Does anyone have the ML-estimated shear modulus of Co₂NiS₃ handy?
It's 50 GPa.
Does anyone have the ML-estimated shear modulus of ZrBr₂ handy?
It's 19.5 GPa.